- ScSiTe3 in P21/m, (10-2) surface: ML-RPBE adsorption energy of H by RPBE 0.33 eV
- La2NiSi3 in P6/mmm, (11-23) surface: ML-r2SCAN surface energy 1.26 J/m²
- orthorhombic Mn$_2$EuO$_5$ in Pbam, (021) face: ML-RPBE adsorption energy of N by RPBE 1.74 eV
- Zn$_2$SnO$_4$(101) [Imma] [spinel (111)] covered by Au(111) [Fm$\bar{3}$m]: ML-r2SCAN+rVV10 (remark: this method failed a lab check) work of separation 1.24 J/m²
- tetragonal Al$_{10}$Mg$_2$Sr$_5$O$_{22}$ in I4/mmm, Mg/Sr site exchange, charge: 0: ML-r2SCAN energy to exchange two nearby atoms 2.20 eV
- tetragonal WYO$_4$ in I$\bar{4}$: ML-r2SCAN predicted band gap 0.63 eV
- tetragonal ZnSr$_4$S$_5$ in I4, (130) face: ML-r2SCAN ionization potential 4.74 eV
- Sc5PTe4 in R-3m: ML-r2SCAN plasma frequency 2.81 eV
- 1L-ZrSe$_2$ on a Td-MoTe$_2$ electrode: ML-r2SCAN+rVV10 unrelaxed work of separation 0.27 J/m²
- Mn2NiTa2O8 in C2/c: ML-HSE06, on the structure from r2SCAN+U electronic permittivity 4.41
- As-doped Cu at 800 K: ML-r2SCAN free energy of segregation to grain boundaries -0.58 eV
- tetragonal ordered In$_{0.5}$Al$_{0.5}$Sb in I$\bar{4}$2d, (110) face: ML-r2SCAN surface energy 0.54 J/m²
- LiNbO3 in Pnma, (103) surface: ML-r2SCAN surface energy 0.86 J/m²
- CoRuP in F-43m, (100) surface: ML-RPBE adsorption energy of N by RPBE -0.41 eV
- β-Sc$_{1.5}$In$_{0.5}$O$_3$/β-Ga$_{1.75}$Al$_{0.25}$O$_3$ heterojunction, coherently strained to (010)-oriented β-In$_{0.25}$Ga$_{1.75}$O$_3$: an ML model of a dielectric-dependent hybrid with spin–orbit coupling (remark: this method failed a lab check) electron barrier from the first layer into the second -1.00 eV
- amorphous tungsten zirconium potassium oxynitride (W$_{0.65}$Zr$_{0.23}$K$_{0.12}$O$_{2.254}$N$_{0.144}$): ML-r2SCAN+rVV10 (remark: a learned potential made the glass) density 5.52 g/cm³
- monoclinic Fe$_7$Li$_5$O$_{12}$ in P2/m, (210) face, from the bulk band edges: ML-r2SCAN+U ionization potential 4.45 eV
- monoclinic InLiBa$_2$S$_4$ in C2/m: ML-HSE06 predicted band gap 2.99 eV
- monoclinic Ga$_6$CsSb$_7$ in P2$_1$, In$_{\mathrm{Cs}}$: ML-r2SCAN+rVV10 with HSE06 band edges (remark: further charges may be stable) transition level above valence band (+1/0) 0.10 eV
- GaSF in P3m1, (11-20) surface: ML-r2SCAN+rVV10 ionization potential 7.25 eV
- tetragonal FeSe in P4/nmm: ML-r2SCAN+rVV10 mean linear thermal expansion at 300 K 14.6 ppm/K
- orthorhombic Pd$_4$SrP$_2$ in Cmmm: ML-r2SCAN plasma frequency 4.39 eV
- Cmcm YGe(111) on Cmcm FeAl6(001): ML-r2SCAN+rVV10 (remark: this method failed a lab check) work of separation 2.07 J/m²
- amorphous Hf20Se64S16: ML-r2SCAN (remark: a learned potential made the glass) static dielectric constant 13.4
- monoclinic Ga$_3$O$_4$ in C2/c: ML-HSE06 electronic permittivity 3.70
- hexagonal Ge$_2$ON$_2$ in P$\bar{6}$2m, N$_{\mathrm{Ge}}$: ML-r2SCAN with HSE06 band edges (remark: further charges may be stable) transition level above valence band (+1/0) 1.53 eV
- tetragonal ZnPd$_2$Ni in P4/mmm: ML-r2SCAN formation energy -0.26 eV per atom
- tetragonal InPS$_4$ in I$\bar{4}$, Se$_{\mathrm{P}}$: ML-r2SCAN+rVV10 with HSE06 band edges (remark: further charges may be stable) transition level above valence band (+1/0) 1.65 eV
- Sr2Zn3P2Pd in Immm: ML-r2SCAN formation energy -0.77 eV per atom
- In$_{0.25}$Al$_{0.1875}$Ga$_{0.5625}$As/Al$_{0.8125}$Ga$_{0.1875}$As$_{0.125}$P$_{0.875}$ heterojunction, coherently strained to (110)-oriented GaAs: ML-HSE06 with spin–orbit coupling (remark: this method failed a lab check) hole barrier from the first layer into the second 0.78 eV
- Ge3Sn4Te3 in R3m: ML-r2SCAN+rVV10 shear modulus 21.0 GPa
- orthorhombic ZrHf$_2$YN$_5$ in Cmc2$_1$: ML-r2SCAN predicted band gap 0.45 eV